Estimated by a model fitted to DFT

MgB4(001) [Pnma] covered by YB12(111) [Fm-3m] was studied in surrogate r2SCAN+rVV10 (remark: this method failed a lab check: work of separation), where its work of separation equals 3.9 J/m².
Within surrogate r2SCAN+rVV10, NbIr3(111) [Pm-3m] covered by TiAl(101) [P4/mmm] is found to have a work of separation of 5.5 J/m².
SnF3(100) [Fm-3m] covered by Ca4P2O(001) [I4/mmm] was studied in surrogate r2SCAN+rVV10, where its work of separation equals 1.3 J/m².
Cu3Au(111) on top of NaTaO3(010) was studied in surrogate r2SCAN+rVV10 (remark: this method failed a lab check: a work of adhesion's change between two substrates), where its work of separation equals 0.6 J/m².